Calculated results with some random noise added

compound & space group & case & theory & remark & result \\
\hline
wurtzite beryllium oxide & - & copper hopping between interstitial positions, neutral charge state, unpaired electrons: 1 & approximate r2SCAN & - & migration barrier (within the (0 0 1) plane) 0.47 eV \\
quartz (silica) & P3_221 & germanium–aluminum complex (Ge_Si–Al_Si) & approximate HSE06 & - & binding energy (positive if they attract) (Fermi level at the valence band's top) -0.22 eV \\
2H-tungsten diselenide & - & hydrogen–molybdenum complex (H_i–Mo_W) & approximate HSE06 & - & binding energy (positive if they attract) (Fermi level at the conduction band's bottom) 0.44 eV \\
diamond cubic Si & Fd-3m & B on Si's site next to Zn on Si's site & approximate HSE06 & - & binding energy (positive if they attract) (B_Si(-1) + Zn_Si(+1) → B_Si–Zn_Si(0)) 0.69 eV \\
alpha-Al2O3 & R-3c & Mg on Al's site next to Y on Al's site & approximate HSE06 & - & transition level below conduction band (+1/0) 7.86 eV \\
4H-silicon carbide & P6_3mc & complex of silicon-site vanadium and silicon-site aluminum & approximate HSE06 & - & transition level above valence band (0/-1) 1.83 eV \\
InGaZnO4 & P2/m & Ga on Zn's site next to Ga on Zn's site, an ordered alloy & approximate HSE06 & - & binding energy (positive if they attract) (Fermi level at the conduction band's bottom) -0.34 eV \\
diamond (carbon) & - & substitutional beryllium dopant & approximate HSE06 & - & transition level above valence band (0/-1) 1.08 eV \\
monoclinic HfO2 & P21/c & Lu on Hf's site next to Lu on Hf's site & approximate HSE06 & the host may rearrange around Lu_Hf–Lu_Hf(0) & transition level above valence band (0/-2) 1.83 eV \\
bulk 2H-tungsten disulfide & - & phosphorus hopping between interstitial positions, 1- charge state & approximate r2SCAN & - & migration barrier (within the (0 0 1) plane) 2.4 eV \\
cubic yttrium oxide & - & vacancy–silicon complex (Vac_Y–Si_Y) & approximate HSE06 & Si_Y–v_Y(+2) can rearrange into a lower defect; the host may rearrange around Si_Y–v_Y(+2); a lower state of Si_Y–v_Y(+2) may be missing; the host may rearrange around v_Y(+1) & binding energy (positive if they attract) (Si_Y(+1) + v_Y(+1) → Si_Y–v_Y(+2)) 1.11 eV \\
zinc-blende boron nitride & - & palladium hopping between interstitial positions, neutral charge state & approximate r2SCAN & - & migration barrier (in all three dimensions) 2.21 eV \\
monoclinic gallium oxide & - & lithium–hafnium complex (Li_Ga–Hf_Ga) & approximate HSE06 & - & transition level below conduction band (+2/+1) 4.04 eV \\
monoclinic ZrO2 & P21/c & C on O's site next to Mg on Zr's site & approximate HSE06 & C_O(+6) may not be converged & binding energy (positive if they attract) (C_O(+6) + Mg_Zr(-2) → C_O–Mg_Zr(+4)) 3.43 eV \\
zinc-blende gallium antimonide & - & hydrogen–vacancy complex (H_i–Vac_Sb) & approximate HSE06 & v_Sb–H_i(-1) can rearrange into a lower defect; v_Sb–H_i can rearrange into a lower defect; v_Sb(-1) can rearrange into a lower defect; v_Sb can rearrange into a lower defect; the host may rearrange around H_i(-1) & binding energy (positive if they attract) (Fermi level at the conduction band's bottom) 0.97 eV \\
germanium-I & - & silicon-vacancy complex (Vac_Ge–Si_Ge) & approximate HSE06 & - & binding energy (positive if they attract) (Si_Ge(0) + v_Ge(-3) → Si_Ge–v_Ge(-3)) -0.2 eV \\
cubic cadmium telluride & - & vacancy–arsenic complex (Vac_Cd–As_Te) & approximate HSE06 & As_Te–v_Cd(+2) can rearrange into a lower defect; As_Te–v_Cd can rearrange into a lower defect; the host may rearrange around As_Te(+1) & binding energy (positive if they attract) (As_Te(+1) + v_Cd(0) + h⁺ → As_Te–v_Cd(+2)) 2.45 eV \\
wurtzite aluminum nitride & - & diffusion of aluminum-site silicon via aluminum vacancies, 2- charge state & approximate HSE06 & - & migration barrier (within the (0 0 1) plane) 2.95 eV \\